Estimates, from a fitted model

For each compound: ML-estimated high-frequency dielectric constant; ML-estimated modulus of rigidity [GPa]
Ag₃AlAs₂O₈: 3.4 26
As₂BaS₆: 5.2 12
Nd2SiB2O8: 3.4 76
MnO₆Sr₂Te: 3.9 60
neodymium tantalum sulfide NdTaS₄: 9 32
Pbam Sr5Ge2P6: 8 30
Bi₀.₁Sm₀.₉PSe₄: 7.0 15
potassium cobalt chloride KCoCl₃: 2.9 10